Machine-learning estimates, not calculations

When Tl(0001) on NiSi(111) (MnP structure) is calculated with ML-predicted r2SCAN+rVV10 (remark: this method has passed no lab check, and failed one on pairs that react), the separation work is 1.47 J/m².

We ran ML-predicted r2SCAN+rVV10 on P6/mmm ThIr5(10-10) on Cmce Ga(100) and found that its ideal work of separation (W$_{sep}$) is 3.35 J/m².

When BaH$_2$(011) covered by TaRu(110) is calculated with ML-predicted r2SCAN+rVV10 (remark: this method failed a lab check: work of separation), the ideal work of separation (W$_{sep}$) is 2.05 J/m².

We ran ML-predicted r2SCAN+rVV10 on ScRh$_3$(100) covered by Zr$_3$Te(110) and found that its ideal work of separation (W$_{sep}$) is 5.6 J/m².

We ran ML-predicted r2SCAN+rVV10 on P63/mcm Zr5Al3C(10-10) on F-43m BeTe(110) (remark: this method failed a lab check: work of separation) and found that its ideal work of separation (W$_{sep}$) is 1.28 J/m².

We ran ML-predicted r2SCAN+rVV10 on Ta$_6$S(001) covered by LaNi$_2$(111) and found that its ideal work of separation (W$_{sep}$) is 3.57 J/m².

We ran ML-predicted r2SCAN+rVV10 on Ta$_2$AlC(0001) covered by YPt$_3$(110) and found that its ideal work of separation (W$_{sep}$) is 5.48 J/m².

When the Y-terminated YB$_2$(0001) (aluminium diboride type)–Co(0001) interface is calculated with ML-predicted r2SCAN+rVV10 (remark: this method has passed no lab check, and failed one on pairs that react), the separation work is 3.37 J/m².

When the PbWO$_4$(101) (scheelite type)–Rh(001) interface is calculated with ML-predicted r2SCAN+rVV10 (remark: this method failed a lab check: a work of adhesion's change between two substrates), the separation work is 1.05 J/m².

We ran ML-predicted r2SCAN+rVV10 on BaO$_2$(001) covered by ZrB$_{12}$(111) (remark: this method failed a lab check: work of separation) and found that its ideal work of separation (W$_{sep}$) is 0.76 J/m².

We ran ML-predicted r2SCAN+rVV10 on PdTe(10$\bar{1}$0) covered by Tc(0001) and found that its ideal work of separation (W$_{sep}$) is 2.64 J/m².

When R-3 MgPSe3(0001) on R-3m KPrO2(0001) is calculated with ML-predicted r2SCAN+rVV10, the ideal work of separation (W$_{sep}$) is 0.35 J/m².